Every entry in this file is a machine-learned estimate of what the listed functional would return, not a calculated or measured result. Some random noise has been added.

The value we adopt for the ML-estimated r2SCAN+rVV10 film-substrate work of separation (including relaxation, with the impurity remaining on the surface where it is more stable) of the Mo(110)/β-gallia-type Ga2O3(100) junction incorporating Mg at a coverage of 2/3 ML (remark: this method failed a lab check: a work of adhesion's change between two substrates) is 1.7 J/m².
Turning to the Sb-on-Si substitution at the junction of HfMo2 and Si(001) (remark: an idealized interface), the ML-estimated r2SCAN dopant segregation energy amounts to -1.2 eV.
Density functional theory with ML-estimated r2SCAN puts the relaxed work of separation (cost per unit area of detaching the film, with the impurity on the more favourable face) for Ir(111) on OsB2(110) (ruthenium diboride structure) with a sheet density of 6.0e14 Mn atoms per cm² trapped beneath the film (remark: not checked against measurements) at 3.7 J/m2.
Modelling an interface between Mo3Si and Si(111) containing substitutional P (remark: an idealized interface) with ML-estimated r2SCAN, one finds that the bulk-to-interface transfer energy (dopant energy at the best interface site minus that in the semiconductor) is -0.4 eV.
Using ML-estimated r2SCAN, we find that the dopant segregation energy (positive if the dopant prefers the semiconductor interior to every interface site) for In on the Si sublattice at the interface of RhSi on Si(110) (remark: an idealized interface) is -1.2 eV.
For Ga at a site normally held by Ge paired with vanadium on the Ge sublattice at nearest-neighbour distance in Ge (Fd-3m), the ML-estimated HSE06 binding energy (cost of moving the two defects far apart, all species neutral) is 0.9 eV.
For one Cr atom in an interstitial position where YGa6 meets Si(001) (remark: an idealized interface), we find the ML-estimated r2SCAN bulk-to-interface transfer energy (dopant energy at the best interface site minus that in the semiconductor) to be about -0.1 eV.
The ML-estimated HSE06 functional places the neutral binding energy (referenced to the two isolated neutral defects, positive if pairing is favoured) for a pair of adjacent defects in WSe2 (P63/mmc) comprising the Se vacancy and Zr substituting for W at 0.58 eV.
